Machine-learning estimates, not calculations

compound, symmetry, system, theory, remark, result
w-AlN, -, Ca_Al-Sr_Al complex, ML-predicted HSE06, shallow levels aren't counted, 0/-1 thermodynamic level (from VBM) 1.23 eV
monoclinic ZrO2, P21/c, K in place of one Zr atom paired with a F interstitial, surrogate HSE06, shallow levels aren't counted, thermodynamic charge transition level (0/-2) from the valence band 1.28 eV
diamond cubic Si, Fd-3m, Na at a Si site next to substitutional Pd on the Si sublattice, ML-estimated HSE06, shallow levels aren't counted, location of ε(+1/0) above the valence band edge 0.41 eV
monoclinic HfO2, P21/c, Si_Hf-Co_i pair, ML-estimated HSE06, shallow levels aren't counted, "+2/+1 level, VBM-referenced 2.79 eV"
4H-SiC, P63mc, extra Cl atom between lattice sites paired with a single Ti atom replacing Si at nearest-neighbour distance, ML-HSE06, shallow levels aren't counted, 0/-1 charge-state transition energy above the VBM 2.5 eV
argutite (GeO2), -, Ca_Ge-Sn_Ge complex, surrogate HSE06, shallow levels aren't counted, transition level above valence band (0/-1) 1.03 eV
hexagonal GaN, -, nearest-neighbor pair of Hf at a Ga site and C in place of one N atom, ML-HSE06, shallow levels aren't counted, +1/0 level relative to the VBM 0.32 eV
MgO, Fm-3m, "complex of an extra, interstitial C atom and an extra, interstitial Cu atom", surrogate HSE06, shallow levels aren't counted, "+1/0 level, VBM-referenced 4.12 eV"
wurtzite BeO, P63mc, complex of cadmium substituting for beryllium and a chromium atom at an interstitial site, ML-predicted HSE06, shallow levels aren't counted, "-1/-2 level, VBM-referenced 8.33 eV"
HfZrO4, Pc, "Na on the Zr sublattice adjacent to Sr at a site normally held by Hf, an ordered alloy", ML-predicted HSE06, shallow levels aren't counted, transition level above valence band (0/-1) 0.96 eV
β-Si3N4, P63/m, Li on Si's site next to a vacancy of Si, ML-HSE06, shallow levels aren't counted, ε(-1/-2) − E_V 2.02 eV
alpha-Al2O3, R-3c, As_O-N_i complex, ML-HSE06, shallow levels aren't counted, +1/0 thermodynamic level (from VBM) 3.12 eV
cubic diamond (C), -, complex of O substituting for C and an extra C atom between lattice sites at nearest-neighbour separation, estimated HSE06, shallow levels aren't counted, location of ε(+1/0) above the valence band edge 1.33 eV
β-Ga2O3, -, Mo on Ga's site next to interstitial Ga, ML-predicted HSE06, shallow levels aren't counted, thermodynamic charge transition level (+3/+2) from the valence band 3.36 eV